Estimated by a model fitted to DFT

ML-r²SCAN+rVV10 gives a film of BaPd (010) on Ca4As2O (001) (remark: this method failed a lab check: work of separation) an ideal work of separation of 0.98 J/m².